Surrogate-model predictions

ML-estimated HSE06 gives the 1NN complex of the Cr interstitial with the Mn interstitial in rutile SnO2 (remark: shallow levels aren't counted) a thermodynamic charge transition level (+4/+3) from the valence band of 1.18 eV.

ML-HSE06 predicts that I substituting for N paired with an extra, interstitial Li atom in wurtzite AlN (space group P63mc) has a neutral complex dissociation energy of 0.97 eV.

ML-estimated HSE06 predicts that Be at a Si site paired with a H atom at an interstitial site in zircon-type ZrSiO4 (remark: shallow levels aren't counted) has a ε(0/-1) measured down from the conduction band edge of 5.3 eV.

surrogate HSE06 predicts that substitutional lanthanum on the zirconium sublattice paired with scandium in place of one zirconium atom in HfZrO4 (space group Pc) (an ordered alloy) has a binding energy (positive if they attract) (between neutral defects) of 0.99 eV.

ML-r2SCAN gives I substituting O and migrating via a O vacancy [-1] in tetragonal ZrO2 a long-range migration barrier of 3.11 eV.

ML-predicted HSE06 gives substitutional N on the O site in the first coordination shell of substitutional Sc on the Si site in alpha-quartz SiO2 a neutral complex dissociation energy of 1.67 eV.

surrogate HSE06 gives Al on the Ga site next to interstitial Cr in monoclinic Ga2O3 an association energy for Al_Ga(0) + Cr_i(+2) → Al_Ga–Cr_i(+2) of 0 eV.

estimated HSE06 predicts that B on Hf's site next to interstitial Cr in monoclinic HfO2 (remark: shallow levels aren't counted) has a +1/0 charge-state transition energy above the VBM of 3.25 eV.

estimated r2SCAN gives Al migration by the interstitial mechanism in LiTaO3 (space group R3c) (rhombohedral, charge +1) a migration barrier of 1.52 eV.

surrogate r2SCAN predicts that Si_Co with a neighbouring V_Co in Co (hcp) has a migration barrier of 0.81 eV.

ML-estimated HSE06 gives Ge on Mg's site next to Ni on Mg's site in B1 MgO a binding energy (positive if they attract) (Ge_Mg(-1) + Ni_Mg(-1) → Ge_Mg–Ni_Mg(-2)) of 0.76 eV.

ML-HSE06 predicts that a complex of one Na atom in place of a host In atom and substitutional Cd on the In site at nearest-neighbour separation in zinc-blende InP has a charge-neutral pair binding energy of 0.46 eV.

ML-predicted HSE06 gives C migration by the interstitial mechanism in Ge (space group Fd-3m) (diamond-cubic, charge -1) a hopping barrier for long-range diffusion of 0.52 eV.

ML-estimated HSE06 gives a manganese interstitial beside gallium on the nitrogen site in wurtzite GaN a binding energy (Fermi level at the valence band's top) of -2.38 eV.

ML-HSE06 gives an extra, interstitial Fe atom beside an extra, interstitial Cl atom in diamond cubic Si a binding energy (positive if they attract) (Cl_i(+1) + Fe_i(0) → Cl_i–Fe_i(+1)) of 0.61 eV.

ML-predicted r2SCAN predicts that interstitial Sb diffusion in Cu2O (space group Pn-3m) (cuprite, charge +3) has a migration barrier of 0.94 eV.

ML-predicted r2SCAN gives vacancy-assisted Cu on Zn sites (with V_Zn) carrying total charge -3 in ZnTe (zinc-blende) a kinetic barrier to long-range diffusion of 1.27 eV.

ML-HSE06 gives the 1NN complex of the Ge_Zn substitutional defect with an extra Cu atom between lattice sites in zincite (ZnO) (remark: shallow levels aren't counted) a transition level above valence band (+3/+1) of 1.79 eV.

ML-HSE06 predicts that substitutional Al on the Si site next to the Lu-on-Si substitution in β-Si3N4 (remark: shallow levels aren't counted) has a +1/0 charge-state transition energy above the VBM of 0.11 eV.

surrogate HSE06 predicts that Zn on C moving with a neighbouring V_C in the 0 charge state in diamond has a migration enthalpy of 8.81 eV.

ML-predicted HSE06 predicts that Cl on C's site next to O on C's site in 3C-SiC (space group F-43m) has a binding energy with the Fermi level at the valence band's top of -2.24 eV.

ML-HSE06 gives Sb substituting for Si in the first coordination shell of Sb substituting for Si in sinoite (Si2N2O) (remark: shallow levels aren't counted) a ε(+2/0) − E_V of 3.06 eV.

ML-HSE06 predicts that a single I atom replacing O with the Nb_Al substitutional defect as its nearest neighbour in alpha-Al2O3 (remark: shallow levels aren't counted) has a +1/0 level below the conduction band minimum of 1.75 eV.

surrogate HSE06 predicts that Zr(i), q = +2 in zinc-blende BAs has a migration energy of 2.61 eV.